Output of a DFT surrogate for real and hypothetical materials.

compound & functional & remark & barrier height for holes going from BiScO$_3$ to SrTiO$_3$ [eV] \\
\hline
interface of BiScO$_3$ with SrTiO$_3$ on LaAl$_{0.5}$In$_{0.5}$O$_3$(001) & an ML model of a dielectric-dependent hybrid + spin-orbit coupling & this method failed a lab check & 0.52 \\